Estimated by a model fitted to DFT

Compound  Space group  Case  Theory  Remark  Result
silicon  -  nearest-neighbour configuration of the Cr interstitial and an empty Si lattice site  estimated HSE06  shallow levels aren't counted  charge transition level (0/-1) below the conduction band minimum 0.39 eV
wurtzite AlN  -  single As atom replacing N paired with the Mg_Al substitutional defect at nearest-neighbour distance  ML-HSE06  shallow levels aren't counted  distance of the +3/+2 level below the conduction band 4.94 eV
monoclinic HfO2  -  Na substituting for Hf in the first coordination shell of one S atom in place of a host O atom  ML-HSE06  shallow levels aren't counted  E_C − ε(+1/-1) 3.27 eV
rock-salt MgO  -  nearest-neighbor pair of a Ni_i interstitial and a Mg vacancy  surrogate HSE06  shallow levels aren't counted  depth of the +2/+1 level below the CBM 6.11 eV
hexagonal La2O3  -  nearest-neighbour pair of one La atom in an interstitial position and the Sb_La substitutional defect  ML-predicted HSE06  shallow levels aren't counted  transition level below conduction band (+1/-1) 0.97 eV
Si2N2O  Cmc21  substitutional nitrogen on the oxygen sublattice paired with an extra, interstitial iron atom  estimated HSE06  shallow levels aren't counted  +1/0 transition level relative to the CBM (downward) 4.53 eV
bulk hexagonal BN  -  Zr on B's site next to interstitial H  ML-estimated HSE06  shallow levels aren't counted  +2/0 transition level relative to the CBM (downward) 3.9 eV
crystalline InGaZnO4, with Ga and Zn ordered in rows  -  Mg_Zn-P_O complex  ML-HSE06  shallow levels aren't counted  0/-1 transition level relative to the CBM (downward) 0.85 eV
β-Ga2O3  C2/m  Ge on Ga's site next to interstitial Ga  estimated HSE06  shallow levels aren't counted  energy of the +4/+2 transition below the conduction band bottom 1.07 eV
3C-SiC  F-43m  B_Si substitution next to zinc on the carbon site  ML-HSE06  shallow levels aren't counted  E_C − ε(+1/0) 1.4 eV